Estimates from a network trained on simulations for possibly hypothetical materials (not simulated directly).

Calculations on C3H7N9O (P21/c) with ML-r2SCAN, quasi-harmonic to first order yield an αV/3 at room temperature (r2SCAN) of 22.4 ppm/K.

Calculations on La5ScAlGa9O24 (P63/mmc) with ML-DFT-r2SCAN yield an average linear thermal expansivity at room temperature of 6.6 ppm/K.

Calculations on TaIrOs (P42/n) with ML-r2SCAN, quasi-harmonic to first order yield an αV/3 at room temperature (r2SCAN) of 5.7 ppm/K.

Calculations on Ba2CoPdO6 (C2/m) with ML-r2SCAN, quasi-harmonic to first order yield an αV/3 at room temperature (r2SCAN) of 11.7 ppm/K.

Calculations on ScSbN (P3m1) with ML-r2SCAN, quasi-harmonic to first order yield an αV/3 at room temperature (r2SCAN) of 12.2 ppm/K.

Calculations on Y2Au6Zn (P-3m1) with ML-r2SCAN, quasi-harmonic to first order yield an αV/3 at room temperature (r2SCAN) of 16.6 ppm/K.

Calculations on Nb3RuPt8 (Pm) with ML-r2SCAN, quasi-harmonic to first order yield an αV/3 at room temperature (r2SCAN) of 8.1 ppm/K.

Calculations on AlGeS3 (R-3) with ML-r2SCAN+rVV10 yield an average linear thermal expansivity at room temperature of 9.6 ppm/K.

Calculations on CrTaCo6 (P-62m) with ML-r2SCAN, quasi-harmonic to first order yield an αV/3 at room temperature (r2SCAN) of 11.3 ppm/K.

With ML-DFT-r2SCAN, we obtain for SrAu3Cd3 (Pmmn) an average linear thermal expansivity at room temperature of 18.6 ppm/K.

With ML-r2SCAN+U, we obtain for Ti4O5 (I4/m) an average linear thermal expansivity at room temperature of 7.2 ppm/K.

With ML-r2SCAN, quasi-harmonic to first order, we obtain for Ga2BiAs (P21/c) an αV/3 at room temperature (r2SCAN) of 8.4 ppm/K.

With ML-r2SCAN, quasi-harmonic to first order, we obtain for Sc5V3Co2P5 (Pm-3n) an αV/3 at room temperature (r2SCAN) of 9.3 ppm/K.

With ML-DFT-r2SCAN, we obtain for LiAl3ZnS6 (P2/c) an average linear thermal expansivity at room temperature of 11.7 ppm/K.

With ML-DFT-r2SCAN, we obtain for Bi3BN4 (Cm) an average linear thermal expansivity at room temperature of 11.7 ppm/K.

Calculations on Ca3W2O9 (R-3c) with ML-DFT-r2SCAN yield an average linear thermal expansivity at room temperature of 16.0 ppm/K.